Estimates for ideal, clean interfaces

cubic LaH<sub>2</sub>(110) on top of orthorhombic SrSnO<sub>3</sub>(010)
functional: surrogate r2SCAN+rVV10
remark: this method failed a lab check: work of separation
separation work: 2.9 J/m2

cubic V(110) on top of cubic NiSi<sub>2</sub>(111)
functional: surrogate r2SCAN+rVV10
separation work: 3.9 J/m2